# Properties predicted by machine learning for possibly hypothetical materials (not simulated directly)

According to ML-r2SCAN+rVV10, the (010) facet of POF (space group No. 9) (from the bulk band edges) has an ionization potential of 6.76 eV.